# Approximate values from a learned model

[ML-HSE06] monoclinic Er(BrO3)3 in P2_1/c, (100) surface plane, from the bulk band edges (remark: 4f levels left out): ionization potential (IP) = 8.91 eV